ML estimates for materials that may not exist:

Ga2AlAsSe3 (space group Cm) was studied in ML-r2SCAN+rVV10, where its predicted band gap equals 1.0 eV. hexagonal Ag₁₅Al (space group P-6m2) was studied in ML-r2SCAN+rVV10, where its shear modulus equals 32 GPa. triclinic BaMoO₈PPtY (space group P1) was studied in ML-r2SCAN+U, where its shear modulus equals 35 GPa. Within ML-r2SCAN meta-GGA, the (102) surface of Ba5La5Ru4Pt2 (space group Pmmn) is found to have a surface energy of 0.5 J/m². Within an ML model of a learned potential, a-La-Si-Ti-Sc-O-N (cation ratio La:Si:Ti:Sc = 67:22:7:4, N/(N+O) = 0.3) is found to have a density of 5.4 g/cm³. a-Al₂O₃ covered by Pt₃Os, with 4.5 interfacial O atoms per nm² was studied in ML-r2SCAN meta-GGA (remark: a learned potential made the glass), where its unrelaxed work of separation equals 1.8 J/m². AlGe3N5 (space group P21) was studied in ML-HSE06 hybrid DFT, where its electronic permittivity equals 4.6. Within ML-r2SCAN meta-GGA, orthorhombic O₅Pa₂ (space group Pnma) is found to have a shear modulus of 70 GPa. Within ML-r2SCAN meta-GGA, rhombohedral B₆Ba₆O₁₈PoSr (space group R-3) (temperature: 300) is found to have a mean lattice thermal conductivity with one isotope of each element at 300 K by the Boltzmann equation in r2SCAN of 1.0 W/(m K). the Si₁₋ₓGeₓ (x = 0.34375)/Si₁₋ₓGeₓ (x = 0.25) heterojunction (substrate: Si₀.₇₅Ge₀.₂₅(001)) was studied in ML-HSE06 + SOC (remark: this method failed a lab check), where its hole barrier from the first layer into the second equals 0.1 eV. Within ML-PBEsol + SOC, rhombohedral BiGa₂Te (space group R-3m) is found to have a resistivity at 300 K of 22 μΩ cm. the V₂Ga₅/InGaAs₂(001) interface was studied in ML-r2SCAN with HSE06 band edges (remark: this method failed a lab check), where its electron barrier equals 0.0 eV. orthorhombic Ca₁₅Cu₂P₃Zn (space group Cmmm) was studied in ML-r2SCAN+rVV10, where its formation energy equals -0.4 eV per atom. The (100) surface of TaNbC (space group P21/m) was studied in ML-r2SCAN meta-GGA, where its work function equals 4.5 eV. A N atom occupying an O lattice site (N_O) in tetragonal Mg₄O₅Sn (space group I4/m) was studied in ML-r2SCAN with HSE06 band edges (remark: further charges may be stable), where its transition level above valence band (0/-1) equals 0.3 eV. the Ni(001)/MgSiN₂(010) (β-NaFeO2 structure) interface was studied in ML-r2SCAN+rVV10 with HSE06 band edges, where its electron barrier equals 3.0 eV. Within ML-r2SCAN+U, monoclinic CrFe₆Li₉O₃₂P₈ (space group Pm) is found to have a shear modulus of 50 GPa. Hf7IrO16 (space group P1) was studied in ML-r2SCAN meta-GGA, where its bulk modulus equals 210 GPa. a-Si–Sb–Te (10 at.% Si, 67 at.% Sb and 23 at.% Te) was studied in ML-r2SCAN+D3 (remark: a learned potential made the glass), where its formation energy equals 0.0 eV/atom. Within ML-r2SCAN+rVV10 with HSE06 band edges, a Fm-3m PtSn₂(111) contact to C2/c SrGeO₃(10-1) (remark: this method failed a lab check) is found to have an electron barrier of 1.0 eV. Within ML-r2SCAN+rVV10, amorphous zirconium lanthanum hafnium oxide (La/(Zr+La+Hf) = 0.14, Hf/(Zr+La+Hf) = 0.03) (remark: a learned potential made the glass) is found to have a Young's modulus of 129 GPa. the RhTe/GaP(110) interface was studied in ML-r2SCAN with HSE06 band edges (remark: this method failed a lab check), where its electron barrier equals 1.3 eV. Within ML-r2SCAN+rVV10, a neutral O monovacancy (V_O) in orthorhombic MgO₈Sb₂Ti (space group Cmm2) (O-rich chemical potentials) is found to have a formation energy of 3.6 eV. Within ML-DFT (PBEsol), the (015) surface of Ba2Rh5Sn4 (space group Fmmm) is found to have a work function of 3.6 eV. Within ML-r2SCAN meta-GGA, the (021) surface of Ag5SbSe5 (space group C2/m) is found to have a work function of 5.2 eV. Within ML-r2SCAN meta-GGA, orthorhombic GeSc₆Zn₅ (space group Cmmm) is found to have a resistivity at 300 K of 54 μΩ cm. Within ML-r2SCAN+rVV10, P-6m2 TaN(11-20) on P-3m1 Ta2C(0001) (remark: this method failed a lab check) is found to have a work of separation of 4.9 J/m². Within ML-r2SCAN+rVV10, I-4 Hg₂GeSe₄(001) with a Cmc2₁ WP₂(010) overlayer (remark: this method failed a lab check) is found to have a work of separation of 0.5 J/m². Within ML-r2SCAN meta-GGA, La on ZnS(110) is found to have an interface energy of -4.8 J/m². the TiC(100)/ML MoSi₂N₄ contact was studied in ML-r2SCAN+rVV10, where its unrelaxed work of separation equals 0.4 J/m². Within ML-r2SCAN+rVV10, monoclinic CaDy₂S₉Se₇W₆ (space group C2/c) (T/K = 300) is found to have an isotopically pure lattice thermal conductivity of 5 W/(m K). In(101) on LiF(001) (rock salt structure) was studied in ML-r2SCAN+rVV10 (remark: this method failed a lab check), where its work of separation equals 0.3 J/m².